Surrogate-model predictions

Calculations on a complex of a Se_As substitution and a F atom at an interstitial site in zinc-blende GaAs (F-43m) with ML-estimated HSE06 yield a stabilization energy of the pair in Se_As(+1) + F_i(-1) → Se_As–F_i(0) of 0.46 eV.
With ML-estimated HSE06, we obtain for a single La atom replacing B immediately neighbouring the C interstitial in cubic BAs a binding energy of the +2 complex of 0.68 eV.
With estimated HSE06, we obtain for the In_Ge substitutional defect directly beside one Mg atom in place of a host Ge atom in diamond-cubic Ge a pair binding energy at total charge -3 of -0.93 eV.
Calculations on an interstitial H atom immediately neighbouring Al on the Mo sublattice in molybdenite (MoS2) (P63/mmc) with ML-HSE06 yield a binding energy (positive if they attract) (between neutral defects) of 1.78 eV.